Compound  Symmetry  System  Theory  Remark  Result
tetragonal ScMnNiP$_{2}$(001)  #119  -  ML-DFT (r2SCAN)  -  surface energy per unit area 1.21 J/m2
single-layer GeSe in contact with Pt(111)  -  -  ML-r2SCAN+rVV10  -  energy per unit area to separate the interface into unrelaxed slabs 2.17 J/m2
orthorhombic BaZn$_{2}$SnS$_{4}$  #23  -  ML-r2SCANh  -  ε(0) 22.5
monoclinic Ni$_{3}$GaB$_{2}$(001)  #12  -  ML-DFT (r2SCAN)  -  surface energy per unit area 1.64 J/m2
CaSn3Ge3  C2/m  -  ML-hybrid DFT (HSE06)  -  predicted band gap 0.00 eV
amorphous As61Al39 oxynitride with 11% N  -  -  ML-hybrid DFT (HSE06)  a learned potential made the glass  predicted electronic gap counting tail states 4.03 eV
SrTiO3/Ba0.5Sr0.5ZrO3 on BaZr0.75Sn0.25O3(001)  -  -  an ML model of a dielectric-dependent hybrid + SOC  this method failed a lab check  conduction band step from SrTiO$_{3}$ to Ba$_{0.5}$Sr$_{0.5}$ZrO$_{3}$ 1.59 eV
orthorhombic Nd$_{3}$AlCoBi$_{3}$O$_{12}$  #36  -  ML-r2SCAN+U  4f levels left out  predicted band gap 1.97 eV
orthorhombic ThSnGeSe$_{4}$  #55  -  ML-hybrid DFT (HSE06)  -  predicted band gap 1.32 eV
cubic CeNiPb(100)  #216  from the bulk band edges  ML-DFT (r2SCAN)  -  VBM depth below vacuum 3.79 eV
cubic Ba$_{2}$YSbO$_{6}$  #225  C at the Sb position (C$_{Sb}$)  ML-hybrid DFT (HSE06)  further charges may be stable  trap level E$_{t}$ − E$_{v}$ (-/0) 1.42 eV
hexagonal AgScO$_{2}$  #194  -  ML-DFT (r2SCAN)  -  ε(0) 12.1
a-B$_{49}$C$_{16}$Zn$_{26}$O$_{9}$ (2.613 g/cm3)  -  -  ML-r2SCAN+rVV10  a learned potential made the glass  per-atom formation energy -0.08 eV/atom
rhombohedral Li$_{3}$ZnGe$_{2}$BO$_{7}$  #148  -  ML-DFT (r2SCAN)  -  predicted band gap 3.93 eV
tetragonal BaBe$_{6}$Ge$_{2}$(102)  #123  -  ML-DFT (r2SCAN)  -  workfunction 3.50 eV
SrIn2P2  P63/mmc  interstitial H, in the growth that favours it most  ML-r2SCAN+rVV10 with HSE06 band edges  further charges may be stable  formation energy with the Fermi level at midgap 1.61 eV